Estimates for ideal, clean interfaces

ML-predicted r2SCAN+rVV10 gives cubic Fe(110)/orthorhombic Nb₂C(100) a work of separation W_sep of 3.39 J m-2.
ML-predicted r2SCAN+rVV10 gives half-Heusler YPtSb(100)/cubic CaO(100) a work of separation W_sep of 0.81 J m-2.
ML-predicted r2SCAN+rVV10 gives rhombohedral CuAlO₂(011̄2)/orthorhombic InGaN₂(100) [wurtzite (11-20)] a work of separation W_sep of 1.39 J m-2.
ML-predicted r2SCAN+rVV10 gives orthorhombic CoB(110)/hexagonal Cd(101̄1) a work of separation W_sep of 2.62 J m-2.
ML-predicted r2SCAN+rVV10 predicts that P4/mmm MnAl(201) on Fm-3m InTe(111) has a work of separation W_sep of 1.65 J m-2.
ML-predicted r2SCAN+rVV10 gives bcc W(100)/cubic YP(100) a work of separation W_sep of 2.77 J m-2.
ML-predicted r2SCAN+rVV10 predicts that cubic ZrB₁₂(110)/cubic Y₂O₃(110) (remark: this method failed a lab check: work of separation) has a work of separation W_sep of 2.46 J m-2.
ML-predicted r2SCAN+rVV10 predicts that fcc Al(111)/tetragonal Zr₂Ni(110) has a work of separation W_sep of 3.22 J m-2.
ML-predicted r2SCAN+rVV10 predicts that WC-type MoP(101̄1)/hexagonal Hf(101̄1) has a work of separation W_sep of 4.48 J m-2.
ML-predicted r2SCAN+rVV10 gives fcc Pt(111)/cubic MgPd(100) a work of separation W_sep of 3.74 J m-2.
ML-predicted r2SCAN+rVV10 gives delafossite PtCoO₂(0001)/tetragonal NbP(103) a work of separation W_sep of 5.08 J m-2.
ML-predicted r2SCAN+rVV10 predicts that fcc Ni(100)/trigonal TiSe₂(0001) has a work of separation W_sep of 1.79 J m-2.
ML-predicted r2SCAN+rVV10 gives tetragonal CoPt(100)/orthorhombic LaAsTe(100) (remark: this method failed a lab check: work of separation) a work of separation W_sep of 2.39 J m-2.
ML-predicted r2SCAN+rVV10 gives R-3m Sb(0001) on I41/a CaWO4(112) (remark: this method failed a lab check: work of separation) a work of separation W_sep of 0.34 J m-2.
ML-predicted r2SCAN+rVV10 gives the TiAl(101)/β-gallia-type Ga₂O₃(010) interface (remark: this method failed a lab check: a work of adhesion's change between two substrates) a work of separation W_sep of 3.07 J m-2.
ML-predicted r2SCAN+rVV10 gives bcc V(110)/tetragonal RbN₃(001) (remark: this method failed a lab check: work of separation) a work of separation W_sep of 2.58 J m-2.